Approximate values from a learned model for materials that may not exist:

1. Cs2BaNb4O12 (space group P4/mmm): ML-r2SCAN electron density of states mass 1.20 m_e
2. ordered MgSn0.5Ge0.5P2 (space group I-4), Li-for-Mg substitution (Li_Mg), at the chemical potential limit most favorable to the defect: ML-r2SCAN with HSE06 band edges (remark: further charges may be stable) formation energy with Fermi level at valence band top (charge +1) 1.78 eV